Predictions of a model fitted to DFT for real and hypothetical materials.

Calculations on RbSr3Ca2PbCl13 [Pnma] with ML-r2SCAN+rVV10 yield a hole effective mass of 7.5 m_0.
Calculations on the MgS1−xSex (x = 0.6875)/In0.625Al0.375As0.875P0.125 interface, coherently strained to (001)-oriented GaSb with ML-HSE06 + spin-orbit coupling (remark: this method failed a lab check) yield a conduction band offset (In0.625Al0.375As0.875P0.125 relative to MgS0.3125Se0.6875) of -0.76 eV.
With ML-r2SCAN+rVV10, we obtain for amorphous W75Ti18Cu7 oxide (remark: a learned potential made the glass) a density of 5.26 g/cm³.
With ML-r2SCAN meta-GGA, we obtain for C22H34Al2N2 [P-1] an electronic part of the relative permittivity at the r²SCAN level of 2.80.
Calculations on interstitial ruthenium diffusion in VCrRu [Amm2] (path: the easiest) with ML-r2SCAN on a learned potential's paths yield an Em of 0.53 eV.
Calculations on Ta5Si3 on CdTe(001) with ML-r2SCAN meta-GGA yield an interfacial energy of 1.35 J/m^2.
With ML-r2SCAN+U, we obtain for Na4NiRuO6 [C2] an electron effective mass m* of 10.1 m_0.
With ML-r2SCANh, we obtain for Sr(ClO3)2 [Fdd2] a static relative permittivity of 5.89.
Calculations on an amorphous SiO2/HfO2 gate stack with 50% P–50% Y oxide dipole layer with ML-r2SCAN meta-GGA (remark: a learned potential made the glass; this method failed a lab check; the HfO2 is largely crystalline) yield a threshold voltage shift of -0.332 V.
Calculations on BaMnTeO6 [P312] with ML-r2SCAN, with HSE06's ε∞ yield a static relative permittivity of 10.8.
With ML-r2SCAN meta-GGA, we obtain for a dilute Sr dopant in Sc [P6_3/mmc] a solution energy relative to the elemental solute of 1.59 eV.
With ML-r2SCAN with HSE06 band edges, we obtain for the F_O defect in BaAl2O4 [P6_3] (at the chemical potential limit most favorable to the defect) (remark: further charges may be stable) a formation energy (EF = Eg/2) of -0.27 eV.
With ML-r2SCAN meta-GGA, we obtain for SrLa2FeCo3Ge7 [P-6m2] an estimated band-gap energy of 0.00 eV.
Calculations on monolayer WSSe (Se side down) on AuIn2(111) with ML-r2SCAN+rVV10 with HSE06 band edges (remark: this method failed a lab check) yield an electron barrier height of 0.87 eV.
With ML-r2SCAN+rVV10, we obtain for non-crystalline Zn0.61Al0.23B0.12P0.04O1.235 (remark: a learned potential made the glass) a formation energy relative to the pure elements of -2.18 eV atom⁻¹.
Calculations on the (0001) facet of Ni7Cu2 [P-3m1] with ML-r2SCAN meta-GGA yield an E_surf of 1.93 J/m^2.
Calculations on Zr15U3Al3C7N8 [P-31m] with ML-r2SCAN meta-GGA yield a G of 124 GPa.
With ML-r2SCAN meta-GGA, we obtain for Mg2Nb2CdSb4O18 [C2/c] a G of 82 GPa.
With ML-r2SCAN+U, we obtain for CaGaF6 [R-3] an electron effective mass m* of 12.7 m_0.
Calculations on the neutral Va_N defect in Y3HfN4 [C2/m] (nitrogen-rich environment) with ML-r2SCAN meta-GGA yield an E_form of 4.42 eV.
With ML-r2SCAN meta-GGA, we obtain for non-crystalline aluminum titanium tantalum oxynitride (Ti/(Al+Ti+Ta) = 0.35, Ta/(Al+Ti+Ta) = 0.19, N/(N+O) = 0.45) (remark: a learned potential made the glass) a zero-frequency dielectric constant of 19.8.
With ML-r2SCAN on a learned potential's paths, we obtain for Ni migration by the vacancy mechanism in HfNi3 [P63/mmc] (path: the easiest) an Em of 1.64 eV.
Calculations on CdPb2F6 [P-1] with ML-r2SCAN+rVV10 yield a hole effective mass of 4.1 m_0.
With ML-r2SCAN+rVV10 with HSE06 band edges, we obtain for the Mg_Te defect in TlNdTe2 [R-3m] (remark: further charges may be stable; 4f levels left out) a (0/-1) thermodynamic transition level above the valence band edge of 0.61 eV.
With ML-r2SCAN meta-GGA, we obtain for K2GdTa5O15 [Fmm2] a hole effective mass of 3.5 m_0.
Calculations on Ti2Al3Fe3Ni6Mo4 [C2] with ML-r2SCAN meta-GGA yield a G of 89 GPa.
With ML-r2SCAN meta-GGA, we obtain for the (0001) facet of Ta4Rh5Bi5 [P6_3] (from the bulk band edges) a VBM depth below vacuum of 4.38 eV.
Calculations on Ba3CuRu2O9 [C2/m] with ML-r2SCAN meta-GGA yield a hole effective mass of 5.3 m_0.
Calculations on Y5Ga2Cd [I4/mcm] with ML-r2SCAN meta-GGA yield an estimated band-gap energy of 0.00 eV.
With ML-r2SCAN meta-GGA, we obtain for the (01-18) facet of LaZn9In2 [R-3m] an E_surf of 0.78 J/m^2.
With ML-r2SCAN meta-GGA, we obtain for CaTi5Se11 [P2_1/c] a bulk modulus B of 32.8 GPa.
With ML-r2SCAN+rVV10 with HSE06 band edges, we obtain for rock-salt NbN(100)/Li3As(0001), fit 2 (remark: this method failed a lab check) an electron barrier height of 0.10 eV.